Estimates for ideal, clean interfaces

| Crystal | Method | Remark | Work of separation [J/m²] |
|---|---|---|---|
| rhombohedral YOF(0001) with a cubic LaSn3(111) overlayer | surrogate r2SCAN+rVV10 | this method failed a lab check: work of separation | 0.5 |
| Y(0001) bonded to TiO2-terminated BaTiO3(001) | surrogate r2SCAN+rVV10 | this method failed a lab check: a work of adhesion's change between two substrates | 3.05 |
| hexagonal Ta2GaC(0001) with a rock-salt ErAs(100) overlayer | surrogate r2SCAN+rVV10 | - | 2.68 |
| cubic RuSi(110) with a B2 TbMg(110) overlayer | surrogate r2SCAN+rVV10 | this method failed a lab check: work of separation | 3.2 |